Task: estimate the ML-r2SCAN result for a Li3AsSe4(120) slab (space group Pmn2_1).
Answer: surface energy 0.24 J/m2

Q: What does ML-r2SCAN give for an YMg5Pt(010) slab (space group Cmcm)?
A: The surface energy is 0.86 J/m2.